Properties predicted by machine learning for possibly hypothetical materials (not first-principles results)

When Pd6ZrTe (P4/mmm) is calculated with ML-r2SCAN, the net moment is 0.000 μB/atom.
When C10K16MnO9F (P2_1) is calculated with ML-r2SCAN+rVV10, the Debye temperature is 297 K.
We ran ML-r2SCAN on Fe2Pt8Hf (C2/m) and found that its width of hyperbolic range is 0.000 eV.
We ran ML-r2SCAN on Ga9Pd2Dy3 (P-31m) and found that its elastic constant (C33) is 167 GPa.
When Rb5OBrI2 (Immm) is calculated with ML-r2SCAN+rVV10, the electron density of states mass is 0.37 m_e.
We ran ML-r2SCAN+U on CrVY2Se2O12 (P6_3/mmc) and found that its mean field temperature is 26.0 K.
We ran ML-r2SCAN on Fe5Ni2Mn2 (I4/mmm) and found that its Young's modulus is 169 GPa.
When Ru4Mn2CaO11 (P6_3mc) is calculated with ML-r2SCAN, the Young's modulus is 167 GPa.
When Ir2TaZrCa (I-4m2) is calculated with ML-r2SCAN, the longitudinal sound speed is 4.32 km/s.
We ran ML-r2SCAN+U and HSE06 on FeCu4O5 (Immm) and found that its strongest infrared line is 417 cm-1.
When CoTl2Si2O6 (Fdd2) is calculated with ML-r2SCAN+U shifted to the HSE06 gap, the refractive index at 589 nm (along c) is 1.95.
When Y2Gd5CaSe8 (I4/mmm) is calculated with ML-r2SCAN, the largest atomic moment is 7.2 μB.
When Pr4N3 (R-3m) is calculated with ML-r2SCAN, the transverse sound speed is 2.15 km/s.
We ran ML-r2SCAN shifted to the HSE06 gap on CaCd3(CO3)4 (R32) and found that its refractive index at 589 nm (across c) is 1.79.
We ran ML-r2SCAN on Ir2TaGa5 (P-4m2) and found that its rms Fermi velocity is 3.95 ×10⁵ m/s.
We ran ML-r2SCAN+rVV10 on CrSe5 (P4_2/n) and found that its density is 5.25 g/cm³.